Estimates for ideal, clean interfaces

P6/mmm ScB₂(112̄0) covered by Pm3̄m Sc₃InN(100) / ML-predicted r2SCAN+rVV10 / work of separation: 2.9 J/m²
Pm3̄m BaZrO₃(100) covered by C2/m Ni₃Sn₄(001) / ML-predicted r2SCAN+rVV10 (remark: this method failed a lab check: work of separation) / work of separation: 0.94 J/m²
Pnma Pt₂Ge₃(201) covered by Pm3̄n W(110) / ML-predicted r2SCAN+rVV10 / work of separation: 4.2 J/m²
Pm-3m YB6(111) on P63/mmc Ti(0001) / ML-predicted r2SCAN+rVV10 / work of separation: 4.24 J/m²
I41/amd YSi2(001) on I-42d CuInTe2(001) / ML-predicted r2SCAN+rVV10 (remark: this method failed a lab check: work of separation) / work of separation: 1.19 J/m²
Fm3̄m Ir(111) covered by Pm3̄m Pd₃Sn(100) / ML-predicted r2SCAN+rVV10 / work of separation: 4.14 J/m²
Pnnm Pd₂B(110) covered by Pmmn CuTe(001) / ML-predicted r2SCAN+rVV10 / work of separation: 1.03 J/m²
Pna2₁ ZnCl₂(010) covered by P4/nmm PaAs₂(001) / ML-predicted r2SCAN+rVV10 (remark: this method failed a lab check: work of separation) / work of separation: 0.72 J/m²